Estimates, from a fitted model

ML-estimated forbidden gap [eV]:
Cd₀.₁₆Hg₀.₀₄In₂.₄Ag₀.₄Te₄ | 0.69
Zn2Ga4Si5O18 | 6.30
In₀.₄Al₀.₆N [P6₃mc] | 3.17
NaSbO2 | 2.82
V₀.₁₇Zr₀.₉₈Nb₀.₀₂Se₂ | 0.47
CuInSe₁.₈₄S₀.₁₆ | 0.99
K2PdS8 | 1.85
Na₂Mn₃Co₈O₁₈ | 1.15